# Values estimated by a neural network for possibly hypothetical materials

Q: What does ML-r²SCAN give for BiNi4CuSr2P4 (space group #8)?
A: The ΔEf is -0.67 eV per atom.

Q: What does ML-r²SCAN give for AgIrCa2Si4 (space group #38)?
A: The ΔEf is -0.53 eV per atom.

Task: estimate the ML-r²SCAN result for W17Ag18Al11Ti8K2 (space group #141).
Answer: ΔEf -0.13 eV per atom

Task: estimate the ML-GGA-PBEsol result for Sc8Si7O24(VO4) (space group Cm).
Answer: ΔEf -3.18 eV per atom

Q: What does ML-r²SCAN give for MoScSrKO6 (space group #44)?
A: The ΔEf is -2.89 eV per atom.

Task: estimate the ML-r²SCAN result for Ti3AgSe6 (space group #148).
Answer: ΔEf -1.14 eV per atom

Q: What does ML-r²SCAN give for Ge4Ag5 (space group P63/mcm)?
A: The ΔEf is 0.24 eV per atom.

Task: estimate the ML-r²SCAN result for Sc7Ge3 (space group #12).
Answer: ΔEf -0.66 eV per atom